ZnY<sub>2</sub>Se<sub>4</sub> [Fd-3m] was studied in ML-r2SCAN+rVV10, where its estimated change in the smallest direct energy gap per unit volumetric strain equals 1.6 eV.
Within ML-r2SCAN+U, SrNi<sub>3</sub>V<sub>2</sub>O<sub>10</sub>H<sub>2</sub> [R-3m] is found to have an estimated change in the smallest direct energy gap per unit volumetric strain of 2.9 eV.
Within ML-r2SCAN, RaCaSc2F10 [I4/mmm] is found to have an estimated change in the smallest direct energy gap per unit volumetric strain of -2.9 eV.
MoLiP<sub>2</sub>O<sub>7</sub> [P2<sub>1</sub>] was studied in ML-r2SCAN+U, where its estimated change in the smallest direct energy gap per unit volumetric strain equals -2.0 eV.
Within ML-r2SCAN, Hg<sub>2</sub>SrF<sub>8</sub> [I422] is found to have an estimated change in the smallest direct energy gap per unit volumetric strain of 0.3 eV.
Within ML-r2SCAN+rVV10, CsSe<sub>3</sub> [P-1] is found to have an estimated change in the smallest direct energy gap per unit volumetric strain of 1.2 eV.
ZnHfAsP [Cc] was studied in ML-r2SCAN+rVV10, where its estimated change in the smallest direct energy gap per unit volumetric strain equals 1.8 eV.
Within ML-r2SCAN+rVV10, Cs2P3 [Fmmm] is found to have an estimated change in the smallest direct energy gap per unit volumetric strain of 0.5 eV.
Within ML-r2SCAN+rVV10, IrSbSe [P21/c] is found to have an estimated change in the smallest direct energy gap per unit volumetric strain of -1.3 eV.
Ni2BSbO6 [R3] was studied in ML-r2SCAN+U, where its estimated change in the smallest direct energy gap per unit volumetric strain equals -4.2 eV.
AgMoS<sub>2</sub>H<sub>8</sub> [C2/m] was studied in ML-r2SCAN+U, where its estimated change in the smallest direct energy gap per unit volumetric strain equals 0.6 eV.
Within ML-r2SCAN+U, MgTc<sub>3</sub>P<sub>6</sub>O<sub>24</sub> [P1] is found to have an estimated change in the smallest direct energy gap per unit volumetric strain of -0.3 eV.
Within ML-r2SCAN+rVV10, Pb<sub>2</sub>LiNa<sub>3</sub>O<sub>6</sub> [C2/m] is found to have an estimated change in the smallest direct energy gap per unit volumetric strain of -2.9 eV.
C<sub>18</sub>H<sub>18</sub>N<sub>2</sub> [P-1] was studied in ML-r2SCAN+rVV10, where its estimated change in the smallest direct energy gap per unit volumetric strain equals 1.1 eV.
Within ML-r2SCAN, FeLi<sub>5</sub>F<sub>8</sub> [I-4] is found to have an estimated change in the smallest direct energy gap per unit volumetric strain of 0.1 eV.
Within ML-r2SCAN+rVV10, CICl<sub>3</sub> [Pnma] is found to have an estimated change in the smallest direct energy gap per unit volumetric strain of 1.0 eV.
ScNiBi<sub>2</sub>O<sub>6</sub> [R3] was studied in ML-r2SCAN+U, where its estimated change in the smallest direct energy gap per unit volumetric strain equals 0.8 eV.
Within ML-r2SCAN+rVV10, BaCa2As2 [P-3m1] is found to have an estimated change in the smallest direct energy gap per unit volumetric strain of 0.6 eV.
Within ML-r2SCAN+U, Mo<sub>2</sub>Fe<sub>5</sub>O<sub>12</sub> [Pmn2<sub>1</sub>] is found to have an estimated change in the smallest direct energy gap per unit volumetric strain of 1.5 eV.
Within ML-r2SCAN, TiMg<sub>6</sub>S<sub>8</sub> [Fm-3m] is found to have an estimated change in the smallest direct energy gap per unit volumetric strain of 0.9 eV.
Within ML-r2SCAN, In<sub>3</sub>Li<sub>8</sub>As<sub>21</sub>N<sub>8</sub>O<sub>32</sub> [Pbca] is found to have an estimated change in the smallest direct energy gap per unit volumetric strain of 0.8 eV.
Within ML-r2SCAN, Ca2BaF6 [P-1] is found to have an estimated change in the smallest direct energy gap per unit volumetric strain of -4.2 eV.
MgB<sub>2</sub>O<sub>4</sub> [P3m1] was studied in ML-r2SCAN, where its estimated change in the smallest direct energy gap per unit volumetric strain equals -9.5 eV.
Within ML-r2SCAN+rVV10, AuLaBaTeS<sub>2</sub> [Cmcm] is found to have an estimated change in the smallest direct energy gap per unit volumetric strain of -1.8 eV.
Mg<sub>2</sub>CoO<sub>4</sub> [I4<sub>1</sub>/amd] was studied in ML-r2SCAN+U, where its estimated change in the smallest direct energy gap per unit volumetric strain equals 1.5 eV.
Within ML-r2SCAN, ScAgCaSe<sub>3</sub> [P2<sub>1</sub>/m] is found to have an estimated change in the smallest direct energy gap per unit volumetric strain of 1.3 eV.
AlRb<sub>3</sub>Cs<sub>3</sub>P<sub>3</sub> [P2<sub>1</sub>/m] was studied in ML-r2SCAN+rVV10, where its estimated change in the smallest direct energy gap per unit volumetric strain equals -3.4 eV.
HgInAlO4 [Imma] was studied in ML-r2SCAN, where its estimated change in the smallest direct energy gap per unit volumetric strain equals -3.3 eV.
TiCaSiO<sub>5</sub> [C2/c] was studied in ML-r2SCAN, where its estimated change in the smallest direct energy gap per unit volumetric strain equals -2.5 eV.
CaCr2Se4 [P2/m] was studied in ML-r2SCAN, where its estimated change in the smallest direct energy gap per unit volumetric strain equals -0.2 eV.
RhPdF<sub>6</sub> [R-3] was studied in ML-r2SCAN, where its estimated change in the smallest direct energy gap per unit volumetric strain equals -0.2 eV.
Within ML-r2SCAN, Cu<sub>2</sub>LaS<sub>4</sub> [C2/c] is found to have an estimated change in the smallest direct energy gap per unit volumetric strain of 0.3 eV.